Output of a DFT surrogate for possibly hypothetical materials:

compound & symmetry & functional & ε(0) \\
\hline
Ni2MnS3 & P63/mmc & ML-r²SCAN and r²SCAN+rVV10 & 18.9 \\